Rough figures, taken from calculations and perturbed at random.

Density functional theory with approximate r²SCAN+rVV10 with HSE06 band edges puts the valence band offset of the film with respect to the substrate for CaPtO3(110) (Cmcm) on top of ZnTe(110) (F-43m) at -0.4 eV.
Checked the approximate r2SCAN transition level (3−/6−) above E_v for C on Al's site next to Zn on Al's site in α-Al2O3 (R-3c) (remark: C_Al–Zn_Al(-3) has rearranged away from the named sites; the host may rearrange around C_Al–Zn_Al(-3); C_Al–Zn_Al(-6) has rearranged away from the named sites; the host may rearrange around C_Al–Zn_Al(-6); C_Al–Zn_Al(-6) may not be converged) and got about 6.37 eV.
This section concerns In in place of Ge or Si at the interface of Si0.5Ge0.5 on Si(111) (1.95×10¹⁴ per cm²) (remark: the alloy is an ordered stand-in), whose segregation energy relative to bulk silicon in approximate r2SCAN is about -0.27 eV.
Here the highest transition state energy for dopant hopping for Ge migration by the vacancy mechanism in GaN (P63mc, wurtzite, on Ga's site, paired with a vacancy of Ga, charge -2) is given by approximate r2SCAN as about 2.8 eV.
The approximate r2SCAN functional places the activation energy for diffusion for migration of the Ag_Al–Va_Al pair in Al (aluminum) (Fm-3m, fcc) at 1.5 eV.
Applied to Be in Ir at 900 K, approximate r2SCAN gives the most negative segregation energy as about -1.20 eV.
The energy on the In site in the fourth atomic layer of In0.5Ga0.5P relative to the main interface site that approximate r2SCAN assigns to substitutional Mn on the Al, Ga or In site at the In0.5Al0.5P/In0.5Ga0.5P(001) heterointerface (1.55×10¹⁴ per cm²) is 0.12 eV.
Approximate HSE06 predicts the 2D migration barrier in the (0 0 1) plane for Sb diffusing interstitially in WS2 (tungsten disulfide) (P63/mmc, bulk 2H, neutral charge state, unpaired electrons: 1) (remark: r2SCAN's barrier changed by -0.34 eV from the smaller supercell to the larger, so it may not be converged in the cell's size) to be about 0.90 eV.
For the E_b (solute–vacancy, positive = attractive) for Ta migration by the vacancy mechanism in Rh (Fm-3m, fcc, on Rh's site, paired with a vacancy of Rh), the approximate r2SCAN value is about -0.1 eV.
With the approximate r²SCAN (VASP, on a learned potential's structure, coarse mesh) functional, the mean segregation energy ΔE_seg per point defect for the Rh Σ13(320) GB with substitutional N at the small-volume site works out to -0.13 eV.
For the metastable triple donor level (3+/2+) above E_v for a C–N defect pair (C_O–N_O) in HfZrO4 (HZO) (Pc, an ordered alloy) (remark: a level of C_O–N_O may be missing), the approximate r2SCAN value is 2.00 eV.
Property: lowest calculated energy vs. the NN pair (charge +2, separation 4.41 Å); system: As on Ge's site next to F on O's site in rutile GeO2 (P42/mnm); approximate r2SCAN value: about -0.40 eV.
Approximate r²SCAN (VASP, relaxed) electron injection barrier shift for a-Zr0.50Si0.50/Si interface model 1 with Al_Si in plane 2 (site 1, 4 Si in the first shell): about 0.27 eV.
The predicted binding energy E_b ((Al_Hf-N_O)[4+] formed from Al_Hf[1−] + N_O[5+], energy released on pairing) for an Al–N defect pair (Al_Hf–N_O) in ferroelectric orthorhombic hafnium oxide (remark: Al_Hf–N_O(+4) has rearranged away from the named sites; the host may rearrange around N_O(+5); N_O(+5) may not be converged), using approximate PBE0, is about 3.1 eV.
The approximate r2SCAN number for the unrelaxed work of separation of crystalline IrMo on amorphous Al2O3 with 2 O/nm² between them (remark: a learned potential made the glass) is 1.98 J m-2.
